# Machine-learning estimates for known or invented materials

cubic Hf7Ta4Te3O21 (P2_13) | ML-HSE06 | optical permittivity ε_opt: 5.35
Te–Se glass (41 at.% Te and 59 at.% Se) | an ML model of a learned potential | density ρ: 4.94 g cm⁻³
orthorhombic BaSi4O9 (Ama2), (110) slab | ML-r²SCAN | surface energy: 1.40 J/m2
rhombohedral Si19Te8 (R3c), substitutional Bi on the Te site (Bi_Te) | ML-HSE06 (remark: further charges may be stable) | (0/1+) level relative to the valence band maximum: 0.17 eV
tetragonal CaWO4 (I4_1/a) | ML-r²SCAN | bulk elastic modulus: 86 GPa
rhombohedral NiIn6O12 (R-3) | ML-HSE06 | estimated E_gap: 1.28 eV
β-Al0.5In0.25Ga1.25O3/β-Al1.25Ga0.75O3 on β-Ga2O3(010) | an ML model of a dielectric-dependent hybrid+SOC (remark: this method failed a lab check) | conduction band offset of β-Al1.25Ga0.75O3 with respect to β-Al0.5In0.25Ga1.25O3: 1.06 eV
BeO (10−10)–CuAu (101) interface | ML-r2SCAN+rVV10 with HSE06 band edges | electron barrier height: 5.65 eV
orthorhombic AcVO4 (Pnma), (101) slab | ML-r2SCAN+rVV10 | ionization potential (IP): 6.04 eV
hexagonal Mg3WCu8 (P6_3/mmc) | ML-r²SCAN | E_f: 0.03 eV/atom
Na (110) [Im-3m]/GeO2 (10-11) [P3_121] interface | ML-r2SCAN+rVV10 (remark: this method failed a lab check) | work of separation: 2.27 J/m2
Ge–As–Te glass (35 at.% Ge, 20 at.% As and 45 at.% Te) | ML-r²SCAN (remark: a learned potential made the glass) | static k value: 23.9
Sc2O2S (Immm), at 300 K | ML-r²SCAN | k_L (no isotope scattering): 14.9 W/m-K
monoclinic Sm2GeO5 (P2_1/c) | ML-r²SCAN | hole mass: 4.2 m₀
tetragonal Sc4CuZn (P4/mmm), (001) slab | ML-r²SCAN | r2SCAN-calculated hydrogen adsorption energy ΔE_H: -0.93 eV
Co(0001) on Sr-ended SrSnO3(010) (orthorhombic perovskite structure) | ML-r2SCAN+rVV10 (remark: this method failed a lab check) | work of separation: 1.07 J/m2